Machine-learning estimates, not calculations

MgCu₂(100) with a NiSb(101̄0) overlayer | ML-r2SCAN+rVV10 | W_sep 2.1 J/m^2
MnO₂(100) with a ThP(100) overlayer | ML-r2SCAN+rVV10 (remark: this method failed a lab check: work of separation) | W_sep 2.7 J/m^2
K₂SnCl₆(100) with a Pd(111) overlayer | ML-r2SCAN+rVV10 (remark: this method failed a lab check: work of separation) | W_sep 0.4 J/m^2
Ga₂AsP(100) [zincblende (110)] with a GaAs(100) overlayer | ML-r2SCAN+rVV10 | W_sep 1.1 J/m^2
Tb₂O₂Te(103) with a KMgF₃(110) overlayer | ML-r2SCAN+rVV10 | W_sep 0.9 J/m^2
CuZn(110) in contact with SrHfO₃(001) | ML-r2SCAN+rVV10 (remark: this method failed a lab check: a work of adhesion's change between two substrates) | W_sep 1.1 J/m^2
Pb(001) in contact with Sn-terminated CaSnO₃(010) | ML-r2SCAN+rVV10 (remark: this method failed a lab check: a work of adhesion's change between two substrates) | W_sep 0.8 J/m^2
CuBr(110) with a Nb(100) overlayer | ML-r2SCAN+rVV10 (remark: this method failed a lab check: work of separation) | W_sep 2.3 J/m^2
KAgO(101) with a HfS₃(001) overlayer | ML-r2SCAN+rVV10 | W_sep 0.3 J/m^2
LiO(0001) with an YIr₂(111) overlayer | ML-r2SCAN+rVV10 (remark: this method failed a lab check: work of separation) | W_sep 3.7 J/m^2
P-62m Pt2Ge(10-10) on I41/amd TiO2(101) | ML-r2SCAN+rVV10 (remark: this method failed a lab check: work of separation) | W_sep 0.7 J/m^2
Hf(0001) on TiSi2(001) (C54 structure) | ML-r2SCAN+rVV10 (remark: this method has passed no lab check, and failed one on pairs that react) | W_sep 3.9 J/m^2
Fm-3m Ag(110) on P63/mmc BaAgSb(0001) | ML-r2SCAN+rVV10 (remark: this method failed a lab check: work of separation) | W_sep 1.1 J/m^2
Ba₂ZrO₄(001) with a ScAl₃(110) overlayer | ML-r2SCAN+rVV10 (remark: this method failed a lab check: work of separation) | W_sep 1 J/m^2
Er₂O₂Se(0001) with a NbAs₂(001) overlayer | ML-r2SCAN+rVV10 (remark: this method failed a lab check: work of separation) | W_sep 1.7 J/m^2
TiSi₂(111) [Fddd] with a TaB(010) overlayer | ML-r2SCAN+rVV10 | W_sep 4.2 J/m^2
Cu₃Au(100) with a Ta₂Te₃(201̄) overlayer | ML-r2SCAN+rVV10 | W_sep 1.3 J/m^2
YNiBi(110) with a MoB(001) overlayer | ML-r2SCAN+rVV10 (remark: this method failed a lab check: work of separation) | W_sep 2.7 J/m^2
ScPt₃(111) with a Pd₂Si(0001) overlayer | ML-r2SCAN+rVV10 | W_sep 3.3 J/m^2
Ba₂SnO₄(001) with a PdTe(101̄0) overlayer | ML-r2SCAN+rVV10 (remark: this method failed a lab check: work of separation) | W_sep 0.5 J/m^2
Pd(001) in contact with YTaO₄(1̄11) | ML-r2SCAN+rVV10 (remark: this method failed a lab check: a work of adhesion's change between two substrates) | W_sep 1.1 J/m^2
Ta₂Si(211) with a TiC(100) overlayer | ML-r2SCAN+rVV10 | W_sep 3.4 J/m^2
MgI₂(0001) with a Zr(101̄0) overlayer | ML-r2SCAN+rVV10 (remark: this method failed a lab check: work of separation) | W_sep 0.5 J/m^2
R-3m KErTe2(10-14) on P-3m1 La2O2S(01-11) | ML-r2SCAN+rVV10 | W_sep 0.6 J/m^2
KNdTe₂(101̄4) with a BaNiO₃(112̄0) overlayer | ML-r2SCAN+rVV10 | W_sep 1.4 J/m^2
Fm-3m Co2MnGa(110) on Pm-3m KMgF3(110) | ML-r2SCAN+rVV10 (remark: this method failed a lab check: work of separation) | W_sep 0.8 J/m^2
Sr₂NBr(0001) with a Ni₂Ge(001) overlayer | ML-r2SCAN+rVV10 (remark: this method failed a lab check: work of separation) | W_sep 0.8 J/m^2
BaPd(111) with a Mg(101̄1) overlayer | ML-r2SCAN+rVV10 | W_sep 1.5 J/m^2
InSb(110) with a BeF₂(101̄1) overlayer | ML-r2SCAN+rVV10 | W_sep 0.5 J/m^2
Co(0001) in contact with TaC(001) | ML-r2SCAN+rVV10 (remark: this method has passed no lab check, and failed one on pairs that react) | W_sep 3.2 J/m^2
BaNb₄O₆(100) with an Ag(100) overlayer | ML-r2SCAN+rVV10 | W_sep 2.1 J/m^2
Mo₃Ge(110) with a tetragonal MoO₂(100) overlayer | ML-r2SCAN+rVV10 | W_sep 3 J/m^2